Estimates only: a machine-learned model predicted what each named method would give, and no value below is a calculation or measurement. Some random noise has been added.

The value we adopt for the ML-estimated r2SCAN relaxed separation work (lower of the values for leaving the impurity on the film or on the substrate) of an interface holding 1.1e15 atoms/cm² of N between Sn(100) and W-ended tungsten carbide-type WC(0001) (remark: not checked against measurements) is about 1.2 J/m2.
[ML-estimated r2SCAN] The segregation energy (final minus initial energy as the dopant leaves the semiconductor interior for the best interface site) for the Ru (hcp)/Si(110) interface with one Hf atom in an interstitial position (remark: an idealized interface) is -2.30 eV.
The pairing energy (isolated neutral defects minus neutral pair, positive if bound) obtained with ML-estimated HSE06 for an interstitial Co atom with the Cd_Ga substitutional defect as its nearest neighbour in zinc-blende GaP is about 1.8 eV.
When a vacant site bordered by one Sb and three Mg in substitutional positions in Ge is treated with ML-estimated HSE06, the vacancy-dopant cluster binding energy (amount by which the neutral cluster lies below all its isolated neutral parts) is 4.59 eV.
As for the Os(0001)/VB(111) (CrB structure) stack with a sheet density of 3.8e14 F atoms per cm² between the layers (remark: this method has passed no lab check, and failed one on pairs that react), the separation energy per unit area (after relaxation, impurity kept on the side that minimizes the energy) with ML-estimated r2SCAN+rVV10 comes out at 2.57 J/m².
At the ML-estimated HSE06 level, the binding energy (neutral pair relative to its separate neutral parts, positive if bound) for an extra S atom between lattice sites with substitutional Sc on the Ge site as its nearest neighbour in SiGe is 1.9 eV.
For an extra Fe atom between lattice sites at the interface of Si(110) with an overlayer of Sc2Pt (remark: an idealized interface), the segregation energy per atom (most stable interface position minus a position inside the semiconductor) at the ML-estimated r2SCAN level of theory is about -2.5 eV.
The pair binding strength (energy by which the neutral pair lies below its separate neutral constituents) for the first-neighbour pair formed by a single N interstitial and Fe substituting for Si in silicon, according to ML-estimated HSE06, is 1.5 eV.
Using ML-estimated HSE06, we find that the pair binding strength (energy by which the neutral pair lies below its separate neutral constituents) for the first-neighbour pair formed by the Ag_Cu substitutional defect and a single Cu vacancy in cuprite Cu2O is about 0.32 eV.
Note that the ML-estimated HSE06 pair binding energy for a complex of the vanadium-on-Ge substitution and one P atom in place of a host Ge atom at nearest-neighbour separation in SiGe, ordered as zinc blende (the real alloy is random) (remark: all defects neutral) is about 0.9 eV.
[ML-estimated r2SCAN+rVV10] The interfacial work of separation for an overlayer of Ni(111) on Ga2O3(0001) (corundum structure) with B at a coverage of 0.46 ML at the buried interface (remark: this method failed a lab check: a work of adhesion's change between two substrates) is 3.15 J/m².
The ML-estimated HSE06 value of the total binding energy (fully separated minus clustered, neutral charge states throughout) for the dopant-decorated vacancy BiGeV in Si (Fd-3m) is 2.5 eV.
ML-estimated r2SCAN+rVV10 | a layer of Fe(110) on a substrate of PtCoO2(11-20) (delafossite structure) with Cl at an areal density of 10.4 nm^-2 sandwiched between them (remark: this method has passed no lab check, and failed one on pairs that react) | relaxed adhesion energy (work per area to split the interface, minimized over which surface keeps the impurity) | about 0.67 J/m²
For an interstitial Ni atom at the interface of HfOs (relaxed from COD 1523505) on Si(110) (remark: an idealized interface), we find the ML-estimated r2SCAN dopant segregation energy (positive if the dopant prefers the semiconductor interior to every interface site) to be -1.6 eV.
If ML-estimated r2SCAN is used for an interface between La3Se4 (relaxed from COD 1537932) and Ge(001) containing an interstitial Sc atom (remark: an idealized interface), the resulting segregation energy (negative when the best interface site is more stable than a site inside the semiconductor) is -1.7 eV.
Note that the ML-estimated r2SCAN segregation energy (dopant energy at the best interface site minus that inside the semiconductor) for substitutional C at the interface of NiGe on Ge(001) (remark: an idealized interface) is -0.8 eV.
